Estimates for ideal, clean interfaces

When Ru (0001)/Y2Si2O7 (110) (thortveitite structure) is calculated with ML-r2SCAN+rVV10 (remark: this method failed a lab check: a work of adhesion's change between two substrates), the work of separation is 1.1 J/m².

We ran ML-r2SCAN+rVV10 on a film of YAlO3 (100) on TbNiSb (110) and found that its work of separation is 1.5 J/m².

When a film of TaB2 (0001) on SrF2 (111) is calculated with ML-r2SCAN+rVV10 (remark: this method failed a lab check: work of separation), the work of separation is 0.6 J/m².

We ran ML-r2SCAN+rVV10 on a film of BaZnOS (110) on CsBr (110) and found that its work of separation is 0.6 J/m².

We ran ML-r2SCAN+rVV10 on a film of HfB2 (10-11) on KErTe2 (11-20) (remark: this method failed a lab check: work of separation) and found that its work of separation is 1.1 J/m².

We ran ML-r2SCAN+rVV10 on Pm-3m TaIr3(100) on F-43m ZnSe(110) (remark: this method failed a lab check: work of separation) and found that its work of separation is 2.2 J/m².

We ran ML-r2SCAN+rVV10 on Fm-3m Co2MnSi(110) on Pm-3m Pd3Sn(110) and found that its work of separation is 3.7 J/m².

We ran ML-r2SCAN+rVV10 on a film of Nb2AlC (0001) on PtTe (0001) and found that its work of separation is 2.8 J/m².

When a film of Ni2In3 (01-11) on Na3OCl (110) is calculated with ML-r2SCAN+rVV10 (remark: this method failed a lab check: work of separation), the work of separation is 1 J/m².

We ran ML-r2SCAN+rVV10 on a film of Li (110) on LaSn3 (100) and found that its work of separation is 1.6 J/m².

When Ag (111)/Li2SiO3 (100) (lithium metasilicate structure) is calculated with ML-r2SCAN+rVV10 (remark: this method failed a lab check: a work of adhesion's change between two substrates), the work of separation is 0.4 J/m².

We ran ML-r2SCAN+rVV10 on a film of Ni3Se2 (10-11) on δ-NbN (100) and found that its work of separation is 1.3 J/m².

We ran ML-r2SCAN+rVV10 on Fm-3m Ar(100) on Pa-3 FeS2(100) and found that its work of separation is 0.2 J/m².

We ran ML-r2SCAN+rVV10 on a film of WB2 (0001) on cubic C (110) (remark: this method failed a lab check: work of separation) and found that its work of separation is 6.2 J/m².

When a film of CuAu (101) on Ru2B3 (10-12) is calculated with ML-r2SCAN+rVV10, the work of separation is 3.3 J/m².

We ran ML-r2SCAN+rVV10 on a film of Mo2C (010) on Fe3C (010) and found that its work of separation is 5.3 J/m².